Machine-learning estimates, not calculations

We ran ML-estimated r2SCAN+rVV10 on a rock-salt LaBi(100)/tetragonal PrOBr(001) stack (remark: this method failed a lab check: work of separation) and found that its interfacial work of separation is 0.29 J/m2. When Pm-3m LaZn(110) on Fm-3m Ir(111) is calculated with ML-estimated r2SCAN+rVV10, the interfacial work of separation is 4.03 J/m2. When a hexagonal GaN(10-10)/hexagonal BN(0001) stack is calculated with ML-estimated r2SCAN+rVV10, the interfacial work of separation is 0.39 J/m2. When a rock-salt ErAs(100)/tetragonal BiOCl(001) stack is calculated with ML-estimated r2SCAN+rVV10 (remark: this method failed a lab check: work of separation), the interfacial work of separation is 0.69 J/m2. We ran ML-estimated r2SCAN+rVV10 on a hexagonal WN(0001)/cubic FeNi3(111) stack and found that its interfacial work of separation is 5.43 J/m2. When Fm-3m ZrN(100) on Pm-3m FeRh(100) is calculated with ML-estimated r2SCAN+rVV10, the interfacial work of separation is 3.09 J/m2. We ran ML-estimated r2SCAN+rVV10 on a fcc Rh(100)/cubic CoO(100) stack (remark: this method failed a lab check: work of separation) and found that its interfacial work of separation is 1.77 J/m2. We ran ML-estimated r2SCAN+rVV10 on Pm-3m MgPd(100) on P63/mmc Ho(10-10) and found that its interfacial work of separation is 3.4 J/m2. When a tetragonal CoPt(001)/cementite-type Cr3C(010) stack is calculated with ML-estimated r2SCAN+rVV10, the interfacial work of separation is 6.03 J/m2. We ran ML-estimated r2SCAN+rVV10 on a hexagonal HfB2(11-20)/orthorhombic Ti9Se2(010) stack and found that its interfacial work of separation is 2.97 J/m2. When P-6m2 TaN(10-10) on P63/mmc Re(10-11) is calculated with ML-estimated r2SCAN+rVV10, the interfacial work of separation is 3.4 J/m2. We ran ML-estimated r2SCAN+rVV10 on a tetragonal TaP(001)/SiO2(001) (I-42d) stack (remark: this method failed a lab check: work of separation) and found that its interfacial work of separation is 3.19 J/m2.